{"compound": "rhombohedral Ga3O3(VO4)", "space_group": "R3m", "method": "ML-r2SCAN", "largest longitudinal piezoelectric stress constant [C/m2]": 0.77}
{"compound": "K2Ag4S3", "space_group": "C2/m", "system": "K vacancy", "method": "ML-HSE06", "remark": "further charges may be stable", "transition level ε(0/-) measured down from the CBM [eV]": 0.82}
{"compound": "Ra3PuRe2N8", "space_group": "P-3m1", "method": "ML-r2SCAN", "ab-plane hole mass [m₀]": 3.13}
{"compound": "cubic Ca4Ga9Fe8Ag3", "space_group": "Im-3", "method": "ML-r2SCAN", "Curie–Weiss θ [K]": 585}